Output of a DFT surrogate for real and hypothetical materials.

* amorphous Nb49Te33Ti18 oxide: ML-r2SCAN meta-GGA (remark: a learned potential made the glass) static dielectric constant 26
* amorphous In44Ti43Zn13 oxide: ML-r2SCAN+rVV10 (remark: a learned potential made the glass) formation energy -2.5 eV/atom
* MgMn2N2 (P42/nmc), Mn migration by the interstitial mechanism, charge: 2, path: the easiest: ML-HSE06 on a learned potential's paths migration barrier 0.9 eV
* CaPdSn (P63/mmc): ML-r2SCAN meta-GGA phonon-limited resistivity at 300 K 25 μΩ cm
* Pd3Pb2Te (Cmcm): ML-r2SCAN meta-GGA predicted band gap 0.0 eV
* amorphous YSiOxNy (Y:Si = 54:46, O:N = 42:58): ML-r2SCAN meta-GGA (remark: a learned potential made the glass) static dielectric constant 16
* AgAu6Ca2 (P-3m1, trigonal): ML-r2SCAN meta-GGA plasma frequency 5.0 eV
* Ga2Nb3O48P12Sb3 (Pnma, orthorhombic), (211)-oriented surface, from the bulk band edges: ML-r2SCAN meta-GGA ionization energy 8.8 eV
* β-AlIn0.5Ga0.5O3/β-Al1.5In0.5O3 on β-Ga2O3(001): an ML model of a dielectric-dependent hybrid+SOC (remark: this method failed a lab check) hole barrier from the first layer into the second 0.3 eV
* CdCo15O40Si8 (P1, triclinic): ML-HSE06 hybrid DFT predicted band gap 2.6 eV
* Cs2ORb4 (I41/acd, tetragonal), (101)-oriented surface: ML-RPBE adsorption energy of H by RPBE -0.1 eV
* amorphous Si0.84Al0.16O1.92: ML-HSE06 hybrid DFT (remark: a learned potential made the glass) predicted gap with tail states 6.2 eV